At the ML-r2SCAN meta-GGA level, Cs3AcNb6PtO19 (P-1) shows an effective mass of electrons of 1.6 m_0.